Compound & Space group & Case & Theory & Result \\
\hline
Sr3Ta2O6 & I4/mmm & - & ML-DFT (r2SCAN) & shear modulus G 73 GPa \\
LaN₄Zr₃ & R3̄m & (011̄8) face & ML-RPBE & ΔE_ads(OH) at the RPBE level -1.6 eV \\